Estimates for ideal, clean interfaces

Calculations on Im-3m Na(110) on Fdd2 Ba3P4(010) with ML-estimated r²SCAN+rVV10 (remark: this method failed a lab check: work of separation) yield a work of separation W_sep of 0.5 J/m^2.
With ML-estimated r²SCAN+rVV10, we obtain for a film of tetragonal WSi2(110) on orthorhombic Ru2Si(001) a work of separation W_sep of 4.1 J/m^2.
With ML-estimated r²SCAN+rVV10, we obtain for a film of cubic ScAl3(110) on tetragonal Bi2O2Se(103) (remark: this method failed a lab check: work of separation) a work of separation W_sep of 2.2 J/m^2.
Calculations on AgMg(110) bonded to C40-structured VSi2(0001) with ML-estimated r²SCAN+rVV10 (remark: this method has passed no lab check, and failed one on pairs that react) yield a work of separation W_sep of 2.1 J/m^2.
Calculations on C2/m HgCdO2(11-1) on P-421m BaS3(001) with ML-estimated r²SCAN+rVV10 yield a work of separation W_sep of 0.5 J/m^2.
With ML-estimated r²SCAN+rVV10, we obtain for I41/amd ZrSiO4(110) on R-3m BaSiF6(11-20) a work of separation W_sep of 0.3 J/m^2.
With ML-estimated r²SCAN+rVV10, we obtain for a film of rock-salt LaBi(100) on hexagonal CdS(10-10) (remark: this method failed a lab check: work of separation) a work of separation W_sep of 0.8 J/m^2.
Calculations on a film of trigonal Sc2C(10-10) on B2 VTc(111) with ML-estimated r²SCAN+rVV10 yield a work of separation W_sep of 3.3 J/m^2.
Calculations on a film of tetragonal FeGa3(101) on monoclinic BaBiO3(111) with ML-estimated r²SCAN+rVV10 yield a work of separation W_sep of 2.6 J/m^2.
Calculations on P63/mmc Pr(0001) on I41md NbP(103) with ML-estimated r²SCAN+rVV10 yield a work of separation W_sep of 2.9 J/m^2.
With ML-estimated r²SCAN+rVV10, we obtain for a film of cubic SrPd2(111) on rhombohedral InBO3(10-11) (remark: this method failed a lab check: work of separation) a work of separation W_sep of 1.8 J/m^2.
With ML-estimated r²SCAN+rVV10, we obtain for a film of tetragonal Hf3Ge(100) on hexagonal Hf(0001) a work of separation W_sep of 3.6 J/m^2.
Calculations on a film of orthorhombic Zr3AlN(010) on α-Mg3Sb2(10-11) with ML-estimated r²SCAN+rVV10 (remark: this method failed a lab check: work of separation) yield a work of separation W_sep of 2.2 J/m^2.
With ML-estimated r²SCAN+rVV10, we obtain for P-3m1 SrMg2Sb2(0001) on I-42d CuGaSe2(110) a work of separation W_sep of 0.7 J/m^2.
Calculations on Pm-3m LuPd(100) on R-3m MoB2(10-14) with ML-estimated r²SCAN+rVV10 yield a work of separation W_sep of 3.4 J/m^2.
Calculations on a film of cubic ScPtSb(110) on half-Heusler ThNiSn(110) with ML-estimated r²SCAN+rVV10 yield a work of separation W_sep of 3.1 J/m^2.
Calculations on a film of tetragonal HfH2(101) on tetragonal BaS3(100) with ML-estimated r²SCAN+rVV10 (remark: this method failed a lab check: work of separation) yield a work of separation W_sep of 2 J/m^2.
Calculations on a film of orthorhombic ZrSi(010) on tetragonal Nb5Se4(110) with ML-estimated r²SCAN+rVV10 yield a work of separation W_sep of 1.4 J/m^2.
With ML-estimated r²SCAN+rVV10, we obtain for a film of AlB2-type YSi2(10-11) on antiperovskite Ti3InN(100) a work of separation W_sep of 2.5 J/m^2.
Calculations on a film of tetragonal Co2B(101) on cubic CeO2(111) with ML-estimated r²SCAN+rVV10 (remark: this method failed a lab check: work of separation) yield a work of separation W_sep of 1.9 J/m^2.
With ML-estimated r²SCAN+rVV10, we obtain for a film of hexagonal Zn(10-10) on α-MoGe2(001) a work of separation W_sep of 2.7 J/m^2.
Calculations on Pca21 ZrO2(100) on P2/c InTaO4(010) with ML-estimated r²SCAN+rVV10 yield a work of separation W_sep of 2.5 J/m^2.
With ML-estimated r²SCAN+rVV10, we obtain for Fd-3m LaPt2(100) on Cmcm ScGe2(010) a work of separation W_sep of 3 J/m^2.
With ML-estimated r²SCAN+rVV10, we obtain for a film of cubic MgAu(111) on cubic Li3Sb(111) (remark: this method failed a lab check: work of separation) a work of separation W_sep of 1.4 J/m^2.
Calculations on a film of hexagonal K3As(10-11) on rock-salt NiO(100) with ML-estimated r²SCAN+rVV10 yield a work of separation W_sep of 0.5 J/m^2.
With ML-estimated r²SCAN+rVV10, we obtain for Ag(111) bonded to rock salt-structured HfC(110) (remark: this method has passed no lab check, and failed one on pairs that react) a work of separation W_sep of 2.7 J/m^2.
Calculations on a film of hexagonal AlB2(0001) on rhombohedral B6P(10-11) with ML-estimated r²SCAN+rVV10 (remark: this method failed a lab check: work of separation) yield a work of separation W_sep of 3.3 J/m^2.
Calculations on a film of L12 HfIr3(100) on ilmenite-type CaSnO3(10-14) with ML-estimated r²SCAN+rVV10 (remark: this method failed a lab check: work of separation) yield a work of separation W_sep of 2.4 J/m^2.
With ML-estimated r²SCAN+rVV10, we obtain for a film of L12 NbIr3(111) on monoclinic MoO2(100) a work of separation W_sep of 2.8 J/m^2.
With ML-estimated r²SCAN+rVV10, we obtain for a film of L12 NbIr3(100) on tetragonal Zr3Si(100) a work of separation W_sep of 5.4 J/m^2.
With ML-estimated r²SCAN+rVV10, we obtain for a film of tetragonal GeO2(100) on hexagonal GaS(0001) a work of separation W_sep of 0.2 J/m^2.
With ML-estimated r²SCAN+rVV10, we obtain for a film of hexagonal BaAgSb(0001) on trigonal CaMg2Bi2(0001) a work of separation W_sep of 0.9 J/m^2.